Estimated by a model fitted to DFT

* orthorhombic Nb<sub>5</sub>B<sub>6</sub>(010) with a hexagonal TaB<sub>2</sub>(10-11) overlayer: ML-estimated r2SCAN+rVV10 work of separation 4 J/m²
* rhombohedral NaScO<sub>2</sub>(0001) with a hexagonal MgB<sub>2</sub>(10-11) overlayer: ML-estimated r2SCAN+rVV10 (remark: this method failed a lab check: work of separation) work of separation 0.4 J/m²
* orthorhombic ZrSi(111) with a hexagonal Pm(0001) overlayer: ML-estimated r2SCAN+rVV10 work of separation 2.6 J/m²
* MgCu2-type NdPt<sub>2</sub>(110) with a C49 HfGe<sub>2</sub>(010) overlayer: ML-estimated r2SCAN+rVV10 work of separation 3.3 J/m²
* orthorhombic GeS(100) with a trigonal Ta<sub>2</sub>C(01-11) overlayer: ML-estimated r2SCAN+rVV10 (remark: this method failed a lab check: work of separation) work of separation 1.6 J/m²
* hexagonal WC(10-10) with a B1 ThSe(100) overlayer: ML-estimated r2SCAN+rVV10 work of separation 3.7 J/m²
* orthorhombic ZnAs(010) with an orthorhombic CaH<sub>2</sub>(011) overlayer: ML-estimated r2SCAN+rVV10 work of separation 1.3 J/m²
* Cmcm CaAg(001) on P-62m Pd2Si(0001): ML-estimated r2SCAN+rVV10 work of separation 2.3 J/m²
* cubic GaP(100) with a rutile-type IrO<sub>2</sub>(101) overlayer: ML-estimated r2SCAN+rVV10 (remark: this method failed a lab check: work of separation) work of separation 2.2 J/m²
* CsCl-type ErMg(100) with a cubic Fe<sub>4</sub>N(111) overlayer: ML-estimated r2SCAN+rVV10 work of separation 3.3 J/m²
* P-3m1 Ba3MgNb2O9(01-11) on P42/mnm GeO2(100): ML-estimated r2SCAN+rVV10 work of separation 0.9 J/m²
* tetragonal PrOCl(001) with a tetragonal FeF<sub>2</sub>(001) overlayer: ML-estimated r2SCAN+rVV10 work of separation 0.6 J/m²
* AgMg(110) on Ta-ended Ta2N(10−11) (ε-Fe2N structure): ML-estimated r2SCAN+rVV10 (remark: this method has passed no lab check, and failed one on pairs that react) work of separation 3 J/m²
* tetragonal GeO<sub>2</sub>(101) with a H-phase Ti<sub>2</sub>AlN(0001) overlayer: ML-estimated r2SCAN+rVV10 (remark: this method failed a lab check: work of separation) work of separation 5.6 J/m²
* cubic ZrMo<sub>2</sub>(110) with a Cu3Au-type HfIr<sub>3</sub>(100) overlayer: ML-estimated r2SCAN+rVV10 work of separation 6 J/m²
* rhombohedral NaHF<sub>2</sub>(11-20) with an orthorhombic Ag<sub>3</sub>Sn(001) overlayer: ML-estimated r2SCAN+rVV10 (remark: this method failed a lab check: work of separation) work of separation 0.3 J/m²
* hexagonal Pt<sub>2</sub>Ge(10-10) with an A15 Cr<sub>3</sub>Si(100) overlayer: ML-estimated r2SCAN+rVV10 work of separation 4.3 J/m²
* Pm-3n W(110) on Pbcn Rh2O3(001): ML-estimated r2SCAN+rVV10 (remark: this method failed a lab check: work of separation) work of separation 5.4 J/m²
* cubic ZrC(100) with a monoclinic TaTe<sub>2</sub>(20-1) overlayer: ML-estimated r2SCAN+rVV10 work of separation 0.8 J/m²
* film of Re(0001) on ε-TaN-structured TaN(10−11): ML-estimated r2SCAN+rVV10 (remark: this method has passed no lab check, and failed one on pairs that react) work of separation 3.8 J/m²
* hexagonal Nb<sub>2</sub>GaC(10-10) with a monoclinic Pt<sub>5</sub>Se<sub>4</sub>(001) overlayer: ML-estimated r2SCAN+rVV10 work of separation 1.7 J/m²
* cubic ScPt(110) with a B1 NdSb(100) overlayer: ML-estimated r2SCAN+rVV10 work of separation 1.5 J/m²
* Pm-3m NbO(100) on I4/mcm RbN3(112): ML-estimated r2SCAN+rVV10 (remark: this method failed a lab check: work of separation) work of separation 0.8 J/m²
* tetragonal PbClF(001) with a tetragonal CuAu(110) overlayer: ML-estimated r2SCAN+rVV10 (remark: this method failed a lab check: work of separation) work of separation 0.5 J/m²